1. Fe<sub>2</sub>CuS<sub>3</sub> [Pnma, no. 62]: ML-r2SCAN and r2SCAN+rVV10 static k value 14.5
2. Cr<sub>2</sub>ScAgO<sub>8</sub> [I-4m2, no. 119]: ML-r2SCAN static k value 18.9
3. PuNaO<sub>4</sub> [P2<sub>1</sub>/c, no. 14]: ML-r2SCAN static k value 11.0
4. C18H14N2 [Pc]: ML-r2SCAN and r2SCAN+rVV10 static k value 3.75
5. HfGa8Ge3O20 [P-1]: ML-r2SCANh static k value 12.6
6. Si<sub>3</sub>Ag<sub>4</sub>Sn<sub>3</sub>SbF<sub>9</sub> [Pnma, no. 62]: ML-r2SCAN and r2SCAN+rVV10 static k value 12.8
7. C<sub>16</sub>H<sub>11</sub>ClO<sub>2</sub> [P-1, no. 2]: ML-r2SCAN and HSE06 static k value 3.92
8. GaRe<sub>6</sub>As<sub>13</sub> [Pnma, no. 62]: ML-r2SCANh static k value 28.8
9. ZrTh<sub>2</sub>O<sub>6</sub> [Immm, no. 71]: ML-r2SCAN static k value 24.6
10. CaBa<sub>3</sub>NaSiS<sub>4</sub> [I-4, no. 82]: ML-r2SCAN static k value 13.6
11. MnNa<sub>6</sub>S<sub>4</sub> [P6<sub>3</sub>mc, no. 186]: ML-r2SCAN+rVV10 and HSE06 static k value 7.7
12. β-ThCl<sub>4</sub>: ML-r2SCAN and r2SCAN+rVV10 static k value 9.8
13. ZnSiO<sub>3</sub> [Amm2, no. 38]: ML-r2SCAN static k value 5.21
14. Ga<sub>4</sub>GeSe<sub>4</sub> [I-4, no. 82]: ML-HSEsol static k value 11.1
15. ScSiP<sub>6</sub>I<sub>2</sub>O<sub>21</sub> [P-1, no. 2]: ML-r2SCAN static k value 8.4
16. V<sub>2</sub>CoO<sub>6</sub> [P-31c, no. 163]: ML-r2SCAN+U and HSE06 static k value 20.7